Note: every value here is a machine-learned estimate of the named method's result; none was calculated or measured. Some random noise has been added.

We consider chromium at an interstitial site at the interface of Si (110) with an overlayer of V3Ge (remark: an idealized interface), for which the ML-estimated r2SCAN interfacial dopant segregation energy is -2.4 eV.
The ML-estimated r2SCAN prediction for the dopant segregation energy of the nitrogen interstitial at the plane of contact between LaNi3 and Si (111) (remark: an idealized interface) is -2.0 eV.
With ML-estimated r2SCAN, the best-site segregation energy (interface minus semiconductor interior) for an extra titanium atom between lattice sites sitting between the amorphous ScTaO4 film and the SiGe (001) surface (remark: an idealized interface; a learned potential made the glass) is -3.8 eV.
Method: ML-estimated r2SCAN; property: energy of segregation (dopant at the optimal interface site minus dopant in the semiconductor); structure: the Bi_Ge substitutional defect in the interfacial region of WNi4 (relaxed from COD 1523560)/Ge (111) (remark: an idealized interface); value: about -1.64 eV.
The dopant segregation energy that ML-estimated r2SCAN assigns to an interface between W (bcc) and Si (001) containing interstitial iron (remark: an idealized interface) is -3.2 eV.
Evaluating the minimum segregation energy (interface minus semiconductor interior, at the most favourable site) for interstitial titanium in the interfacial region of NbCr2/Si (001) (remark: an idealized interface) with ML-estimated r2SCAN gives about -2.4 eV.
For arsenic occupying one Ge site placed at the Sc3Si5-on-Ge (001) interface (remark: an idealized interface), we find the ML-estimated r2SCAN best-site segregation energy to be -1.71 eV.
Applied to an extra iron atom between lattice sites at the buried interface of amorphous Nb0.9Ti0.1O2.45-covered SiGe (001) (remark: an idealized interface; a learned potential made the glass), ML-estimated r2SCAN gives the segregation energy per dopant atom as about 0.1 eV.
ML-estimated r2SCAN predicts the segregation energy (final minus initial energy as the dopant leaves the semiconductor interior for the best interface site) for the fluorine interstitial at the plane of contact between amorphous Ti0.6Zn0.4O1.6 and SiGe (001) (remark: an idealized interface; a learned potential made the glass) to be -1.6 eV.
Modelling an interface between PdGa5 (relaxed from COD 1522867) and Si (110) containing a single tellurium atom replacing Si (remark: an idealized interface) with ML-estimated r2SCAN, one finds that the bulk-to-interface transfer energy (dopant energy at the best interface site minus that in the semiconductor) is -2.0 eV.
Next is the Zr_i defect at the interface between RhIn and Si (001) (remark: an idealized interface), where ML-estimated r2SCAN puts the bulk-to-interface segregation energy at -3.0 eV.
Question: For the germanium-on-Si substitution located at the Si (001)/Ta2AlC boundary (remark: an idealized interface), what is the interface segregation energy (referenced to the dopant inside the semiconductor, negative if the best interface site attracts it) in ML-estimated r2SCAN? Answer: -0.4 eV.
If ML-estimated r2SCAN is used for one nickel atom in an interstitial position at the junction of ScGa2 and Si (001) (remark: an idealized interface), the resulting interface segregation energy (lowest-energy interface site minus semiconductor bulk site) is -1.88 eV.
ML-estimated r2SCAN best-site segregation energy for interstitial gold sitting between the Sb (arsenic type) film and the Si (001) surface (remark: an idealized interface): about -2.4 eV.
With exchange and correlation described by ML-estimated r2SCAN, the best-site segregation energy (interface minus semiconductor interior) for the tungsten interstitial at the Si (110) face beneath a layer of Hf2Cu (remark: an idealized interface) is -3.2 eV.
In the case of aluminum occupying one Si site placed at the Sc3Si5-on-SiGe (001) interface (remark: an idealized interface), the energy of segregation (dopant at the optimal interface site minus dopant in the semiconductor) from ML-estimated r2SCAN is -0.7 eV.
When the Bi_Si substitutional defect at an interface site in the amorphous Hf0.7Ga0.3O1.85/SiGe3 (001) stack (remark: an idealized interface; a learned potential made the glass) is treated with ML-estimated r2SCAN, the segregation energy (minimum dopant energy over interface sites minus its energy within the semiconductor) is -0.3 eV.
Q: What is the ML-estimated r2SCAN dopant segregation energy (best interface site relative to the semiconductor interior, negative if the interface is preferred) for hafnium at an interstitial site at the Ni3Sb/Si (001) interface (remark: an idealized interface)? A: -3.67 eV.
